ML estimates

With ML-HSE06, we obtain for triclinic Cs3K3Na3Al2Sb5 (space group No. 2) an estimated minimum direct band gap of 1.59 eV.
Calculations on orthorhombic BaMg2(BO3)2 (space group No. 19) with ML-r2SCAN yield a maximum harvesting FOM (e31,f)²/(ε_0ε_r) of 0.89 GPa.
Calculations on cubic HfZrRhCu (space group No. 216) with ML-r2SCAN yield a reflectivity for light of wavelength 550 nm of 43.2 %.
Calculations on monoclinic ZnYInSe3 (space group No. 11) with ML-HSE06 yield an estimated minimum direct band gap of 2.15 eV.
Calculations on monoclinic Ca9AlGe2Au7 (space group No. 12) with ML-r2SCAN yield an unscreened intraband plasma energy of 2.98 eV.
Calculations on monoclinic CdZnSb2 (space group No. 14) with ML-r²SCAN+rVV10 and r²SCAN yield a wavenumber of the most intense infrared band of 130 cm-1.
With ML-r²SCAN + spin-orbit coupling, we obtain for hexagonal RaAs (space group No. 187) an electronic band gap at the r2SCAN+SOC level of 0.37 eV.
With ML-r2SCAN, we obtain for trigonal KCaTl3(CN)6 (space group No. 149) an estimated logarithmic volume derivative of the minimum direct bandgap of 4.05 eV.